To the reader: each result here is what a machine-learned model estimates the named functional would give, not a calculation or measurement. Some random noise has been added.

The value we adopt for the surrogate r²SCAN segregation energy of the B_Si substitutional defect placed at the a-La₀.₈Si₀.₂O₁.₆-on-Si(100) interface (remark: an idealized interface; a learned potential made the glass) is -0.5 eV.
The surrogate r²SCAN result for the segregation energy (best interface site versus semiconductor bulk, negative values favour pile-up) of one hydrogen atom in an interstitial position where Mo₃Ga meets Si(111) (remark: an idealized interface) is -0.6 eV.
The surrogate r²SCAN data give the interfacial segregation energy (energy at the preferred interface site, taking the semiconductor interior as zero) for one oxygen atom in an interstitial position where CrGe (FeSi type) meets Si(111) (remark: an idealized interface) as about -0.2 eV.
Modelling a vacancy of Si next to vanadium on Ge's site in zinc-blende SiGe (F-43m, an ordered alloy) with surrogate HSE06, one finds that the association energy for neutral pair from neutral constituents (positive = bound) is 2.73 eV.
Based on surrogate HSE06, the interstitial trapping energy (energy before capture minus energy after, neutral charge states throughout) for α-Ge containing an interstitial boron atom attached to a dopant-vacancy complex of composition Zn2V is estimated at 4.5 eV.
For Cu(111) in contact with LiF(110) (rock salt structure) across an interface containing 6.3e14 nitrogen atoms per square centimetre (remark: not checked against measurements), surrogate r²SCAN gives the relaxed work of adhesion as about 0.2 J m⁻².
Going by surrogate r²SCAN, the relaxed work of adhesion for the Al(111)/B-ended HfB₂(0001) (aluminium diboride structure) interface after the addition of 13.5 fluorine atoms per square nanometre (remark: not checked against measurements) should be 1.69 J m⁻².
Surrogate r²SCAN | Sn(100) on Al₂O₃(0001) (corundum structure) with hydrogen at 4.3 atoms per nm² between them (remark: not checked against measurements) | work of separation | 0.1 J m⁻²
The relaxed work of separation for Mo(110) on La₂SiO₅(100) (X1 oxyorthosilicate structure) with an amount of chlorine equivalent to 0.87 ML where the two meet (remark: this method failed a lab check: a work of adhesion's change between two substrates), according to surrogate r²SCAN+rVV10, is about 0.7 J m⁻².
The surrogate HSE06 value of the binding energy (positive if they attract) (between neutral defects) for a cobalt–manganese defect pair (Co_i–Mn_i) in zincblende Si0.5Ge0.5 (ordered alloy) is 0.79 eV.
Question: For one magnesium atom in place of a host Ge atom at the YSi (CrB type)/Ge(110) interface (remark: an idealized interface), what is the segregation energy per dopant atom in surrogate r²SCAN? Answer: about -1.48 eV.
